Task: estimate the ML-r²SCAN+rVV10 result for monolayer SnO on Au(110).
Answer: unrelaxed work of separation W$_{sep}$ 1.25 J/m^2

Task: estimate the ML-r²SCAN+rVV10 result for HfRu(100) deposited on NaYS$_{2}$(10$\bar{1}$4), fit 2 (remark: this method failed a lab check).
Answer: interfacial work of separation 1.70 J/m^2

Q: What does ML-DFT-HSE06 give for CaGa$_{2}$Te$_{2}$Se$_{2}$ (Fddd)?
A: The estimated energy gap is 1.97 eV.

Task: estimate the ML-DFT-HSE06 result for SrLa$_{4}$Ga$_{6}$O$_{16}$ (Pm).
Answer: estimated energy gap 5.00 eV

Task: estimate the ML-r²SCAN+rVV10 with HSE06 band edges result for TlI(010) with a RbTmO$_{2}$(0001) overlayer, fit 3 (remark: 4f levels left out).
Answer: VBM of RbTmO$_{2}$ relative to TlI 1.60 eV

Q: What does ML-r²SCAN+rVV10 give for the (100) surface plane of Rb$_{2}$LaUTe$_{4}$ (P2/m) (from the bulk band edges)?
A: The valence band maximum below the vacuum level is 2.83 eV.

Task: estimate the ML-DFT-r2SCAN result for Ba$_{6}$Si$_{2}$Bi (Immm).
Answer: free-carrier plasma frequency 1.10 eV

Task: estimate the ML-r²SCAN+D3 result for a-Ga$_{16}$Ge$_{20}$S$_{64}$ (remark: a learned potential made the glass).
Answer: energy of formation (E$_{form}$) -0.43 eV atom⁻¹

Task: estimate the ML-DFT-HSE06 result for Sn incorporated on the In sublattice in ZrAuIn (F$\bar{4}$3m) (remark: further charges may be stable).
Answer: (+1/0) level relative to the valence band maximum 0.61 eV

Q: What does ML-r²SCAN+rVV10 give for P63/mmc MoS2(0001) on P63/mmc Pm(0001) (remark: this method failed a lab check)?
A: The interfacial work of separation is 1.72 J/m^2.

Q: What does ML-r²SCAN+rVV10 give for YN(100) deposited on PbZrO$_{3}$(001) (remark: this method failed a lab check)?
A: The interfacial work of separation is 1.91 J/m^2.

Q: What does ML-DFT-r2SCAN give for Pt$_{2}$Ga$_{3}$ on an AlSb(001) substrate?
A: The energy per unit interface area is 0.33 J/m^2.

Task: estimate the ML-r²SCAN+rVV10 result for the (10-11) surface of Ca9Hf3Te4As4Se12 (P63/mmc).
Answer: E$_{surf}$ 0.79 J/m^2

Task: estimate the ML-r²SCAN+rVV10 result for a NiAl(110) contact to single-layer PtTe$_{2}$.
Answer: unrelaxed work of separation W$_{sep}$ 1.08 J/m^2

Task: estimate the ML-HSE06, on the structure from r²SCAN+U result for ZnMnO3 (R-3).
Answer: high-frequency dielectric constant 5.99

Q: What does ML-DFT-r2SCAN give for TbSF (P4/nmm)?
A: The lattice contribution to the thermal conductivity at 300 K (directional average, single isotope per element, r2SCAN + BTE) is 5.3 W/mK.

Task: estimate the ML-DFT-r2SCAN result for a tetragonal RaY2Os(001) slab (P4/nmm).
Answer: E$_{surf}$ 0.20 J/m^2

Task: estimate the ML-DFT-r2SCAN result for amorphous Fe85B9P6 (remark: a learned potential made the glass).
Answer: formation energy relative to the pure elements 0.03 eV atom⁻¹

Q: What does ML-DFT-r2SCAN give for Ni$_{15}$P$_{2}$ (R$\bar{3}$)?
A: The estimated energy gap is 0.00 eV.

Task: estimate the ML-DFT-HSE06 result for Cs$_{2}$NaAs$_{3}$O$_{9}$ (R3).
Answer: high-frequency dielectric constant 2.42

Q: What does ML-DFT-r2SCAN give for Na$_{3}$HS (Pnma)?
A: The lattice contribution to the thermal conductivity at 300 K (directional average, single isotope per element, r2SCAN + BTE) is 1.48 W/mK.

Q: What does ML-DFT-r2SCAN give for CaPt$_{4}$Si$_{2}$ (P$\bar{3}$)?
A: The modulus of rigidity is 45.6 GPa.

Task: estimate the ML-DFT-r2SCAN result for RhPd2Zn5 (I4/mmm).
Answer: estimated energy gap 0.00 eV

Task: estimate the ML-r²SCAN+rVV10 with HSE06 band edges result for Co(0001) on BeAl2O4(101) (olivine structure).
Answer: n-type Schottky barrier 4.60 eV